{"compound": "monoclinic RhCa2SbO6", "space_group": "P2_1/c", "method": "ML-DFT-r2SCAN", "hole mass [m_e]": 2.8}
{"compound": "ZnGeF4", "space_group": "R-3m", "method": "ML-DFT-r2SCAN", "hole mass [m_e]": 2.4}
{"compound": "triclinic BiSiO4", "space_group": "P-1", "method": "ML-DFT-r2SCAN", "hole mass [m_e]": 4}
{"compound": "orthorhombic PtMgSrO4", "space_group": "Pnma", "method": "ML-DFT-r2SCAN", "hole mass [m_e]": 2.3}
{"compound": "orthorhombic Ga2RbTlAs2O7", "space_group": "Imm2", "method": "ML-DFT-r2SCAN", "hole mass [m_e]": 5}
{"compound": "cubic PtBi12O20", "space_group": "I23", "method": "ML-r2SCAN, averaged at 300 K, over all directions", "mean hole mass [mₑ]": 4}
{"compound": "triclinic Fe2NbSb3P6O24", "space_group": "P1", "method": "ML-r2SCAN+U", "hole mass [m_e]": 28}
{"compound": "orthorhombic actinium sesquioxide (Ac2O3)", "space_group": "Pnma", "method": "ML-DFT-r2SCAN", "hole mass [m_e]": 2.7}